Task: estimate the ML-DFT (r2SCAN) result for TiRuTe in F-43m.
Answer: effective mass (holes) 0.8 m_e